Estimated by a model fitted to DFT

monoclinic HfO2, Ag-on-Hf substitution directly beside Be at a site normally held by Hf by estimated HSE06 -> binding energy in the neutral charge state 1.46 eV